ZnO (000-1) contacted by NbCr2 was studied in ML-r2SCAN meta-GGA, where its interface energy E_int equals -1.25 J m-2.
Within an ML model of a learned potential, a-Si20Sb22S58 is found to have a ρ of 2.73 g/cm3.